# ML estimates for known or invented materials (not simulated directly)

| Crystal | Symmetry | System | Theory | VBM depth below vacuum [eV] |
|---|---|---|---|---|
| mercury zinc selenide (HgZnSe2) | I-42d | (102) facet, from the bulk band edges | ML-HSE06 | 6.00 |
| Sr2SiS4 | P2_1/m | (10-1) facet, from the bulk band edges | ML-HSE06 | 5.05 |
| USbSe4 | C2/m | (20-1) facet, from the bulk band edges | ML-HSE06 | 5.65 |
| BaTa2O6 (barium metatantalate) | Pbam | (100) facet, from the bulk band edges | ML-HSE06 | 7.12 |